Estimates, from a fitted model

# ML-estimated Debye temperature [kelvin]; ML-estimated highest optical mode frequency [cm⁻¹]; ML-estimated polycrystalline bulk modulus [GPa]; ML-estimated melting temperature [K]; ML-estimated enthalpy of formation [eV/atom]
NbGeSe3 is 230 315 46 1224 -0.71
TmZnSi is 350 344 90 1661 -0.66
Co2MnSn0.24Sb0.76 is 360 270 160 1445 -0.19
K2CdEuSb2 is 170 171 25 1095 -0.76
LiPt2Se4 is 200 287 52 1094 -0.54
NbCoGeRu is 300 244 220 1720 -0.41
CaGe12Pt4 is 190 240 110 1081 -0.36
Ce2Ag5Pd3 is 200 182 100 1227 -0.39